However they are worded, all statements below give machine-learned estimates of the named method's results, not calculations or measurements. Some random noise has been added.

Within the surrogate HSE06 hybrid DFT approximation, the neutral-state binding energy for P on the Se sublattice in the first coordination shell of an added Cl atom on top of the layer in 1L-MoSe2 takes the value 2.0 eV.
With exchange and correlation described by surrogate HSE06 hybrid DFT, the pairing energy (isolated defects minus complex) for neutral pair from neutral constituents for an iron–platinum defect pair (Feᵢ–Ptᵢ) in alpha-quartz silica is 2.0 eV.
Surrogate r2SCAN meta-GGA | an interface holding N at 1/4 monolayer coverage between W(110) and Si-terminated CoSi(111) (remark: not checked against measurements) | work of separation after relaxation | 3.2 J m-2
Estimated association energy for neutral pair from neutral constituents (energy released on pairing) for the complex formed by Sc at the Ge position and Zn at the Si position (ScGe–ZnSi) in zinc-blende Si0.5Ge0.5 (ordered alloy) (surrogate HSE06 hybrid DFT): about 1.36 eV.
For a system consisting of the Nb_i defect located at the Si(110)/Mo boundary (remark: an idealized interface), the surrogate r2SCAN meta-GGA segregation energy (energy change on moving the dopant from inside the semiconductor to its most stable interface site) is -3.0 eV.
The value we adopt for the surrogate HSE06 hybrid DFT total binding energy (fully separated minus clustered, neutral charge states throughout) of the dopant-decorated vacancy Ge2Al2V in diamond cubic Si (Fd-3m) is 3.4 eV.
For interstitial Au next to interstitial Zr in zinc-blende SiGe (F-43m, an ordered alloy), surrogate HSE06 hybrid DFT gives the Eb (positive means attraction) for neutral pair from neutral constituents as 1.1 eV.
